Estimates, from a fitted model

# ML-estimated coefficient of thermal conductivity [W/mK]; ML-estimated Hill shear modulus [GPa]
Fe2 S4 Zn1, 4.75 29.9
Mg1 Ni2 Se3, 2.27 29.6
Gd2.97Fe5Pb0.03O12, 4.43 70
As1 K1 Sr1, 1.54 14.8
Ba1 In2 Se6 Si1, 0.54 17.2
As2 Bi1 H7 O10, 1.27 19.0
Ta2.8Sb1.2 (No. 223), 6.9 74
RbSc0.95Al0.05S2, 2.16 31.9
As10 Ca7 Zn8, 2.64 37.5
Nb1 P2 Rh2, 15.0 92
O1 Sb1 Y1, 16.6 33.2
PtSe0.26S1.74, 24.0 35.0
O7 Rh4 Sr1, 5.7 70
Ca1 O5 Pb1 Si1, 2.83 51
As1 La1 S4, 1.56 18.2
Ag4 As2 Ca1 (No. 166), 9.1 19.5
Hg3Sb2, 5.1 11.1
Na5 O5 Sb1, 2.78 30.5
H2 O2 Sr1, 8.1 19.6
I3 Rb1 Tl2, 0.313 6.4
Mn1 S5 Se2, 2.38 10.8
Ti0.5Mo0.5S3, 2.54 20.6
AlTe2H, 4.77 12.7
Mn0.97Ni0.016Fe0.004Mg0.005CO3, 4.50 47.8